{"formula": "orthorhombic ordered Si₀.₇Sn₀.₃O₂", "sg": "Cmmm, #65", "xc": "ML-HSE06", "predicted energy band gap [eV]": 5.02}
{"formula": "tetragonal Bi₂RhIr₃Ge₄", "sg": "P4̄m2, #115", "xc": "ML-HSE06", "predicted energy band gap [eV]": 0.00}
{"formula": "triclinic K₂Ce₂PuCrCl₁₂", "sg": "P1, #1", "xc": "ML-HSE06", "predicted energy band gap [eV]": 2.63}
{"formula": "rhombohedral SiAsSe₃", "sg": "R3̄, #148", "xc": "ML-DD-r²SCANH with spin-orbit coupling", "predicted energy band gap [eV]": 1.93}
{"formula": "EuSb2O6", "sg": "P-31m", "xc": "ML-HSE06", "predicted energy band gap [eV]": 0.79}
{"formula": "trigonal CeRh₂O₆F₂", "sg": "P3̄m1, #164", "xc": "ML-HSE06", "predicted energy band gap [eV]": 0.00}
{"formula": "cubic LiAg₃TiSe₄", "sg": "P4̄3m, #215", "xc": "ML-HSE06", "predicted energy band gap [eV]": 2.30}
{"formula": "tetragonal CdFe₂Te₄", "sg": "I4̄2m, #121", "xc": "ML-HSE06", "predicted energy band gap [eV]": 1.30}